* hexagonal Zn(0001)/hexagonal WC(10-11) interface, fit 4: ML-r²SCAN+rVV10 (remark: this method failed a lab check) work of separation (WoS) 2.81 J/m^2
* NbTiO4 (Cmm2): ML-DFT-HSE06 ε_∞ 5.95
* GdAgTl2Br6 (Fm-3m): ML-r²SCAN+rVV10 hole effective mass 0.87 m0
* Na8AlNiC6 (P6/mmm), (11-21) surface: ML-DFT-r2SCAN surface energy γ 0.36 J/m^2
* InxAl1−xAs (x = 0.75)/Al0.875Ga0.125As0.5Sb0.5 heterojunction, coherently strained to (001)-oriented InP: ML-HSE06 + spin-orbit coupling (remark: this method failed a lab check) valence band offset E_v(In0.75Al0.25As) − E_v(Al0.875Ga0.125As0.5Sb0.5) -0.09 eV
* non-crystalline lithium hafnium oxide (Li0.86Hf0.14O0.71): ML-r²SCAN with HSE06's shift (remark: a learned potential made the glass; this method failed a lab check) predicted Tauc band gap 5.30 eV
* TiAlCsO4 (F-43m): ML-r²SCAN+rVV10 B_0 91 GPa
* YGeO3 (C2/m): ML-DFT-r2SCAN ε_∞ 3.98
* CaPd4Te2 (P42/mnm), (210) surface: ML-DFT-r2SCAN WF 4.25 eV
* NiZrRaB12H18 (R-3m): ML-DFT-HSE06 predicted band gap 1.68 eV
* La3AgN (Pnma), neutral N vacancy, N-rich: ML-DFT-r2SCAN defect formation energy 3.59 eV
* ScTaTiAlBiO9 (C2/c): ML-DFT-r2SCAN hole effective mass 1.90 m0
* a-Fe-B-Si (16 at.% B and 5 at.% Si, balance Fe): ML-DFT-r2SCAN (remark: a learned potential made the glass; the modulus is about 15% above a fully relaxed glass's) Young's modulus (Y) 168 GPa
* strontium indate (P21), interstitial In, in the growth that favours it most: ML-r²SCAN with HSE06 band edges (remark: further charges may be stable) formation energy for E_F in the middle of the band gap -0.49 eV
* HgCu2PS4 (Pmn21), P antisite on the Hg site: ML-DFT-HSE06 (remark: further charges may be stable) trap level E_t − E_v (+/0) 1.00 eV
* amorphous La47Ti37Si16 oxide: ML-DFT-r2SCAN (remark: a learned potential made the glass) predicted band gap (tail states included) 3.57 eV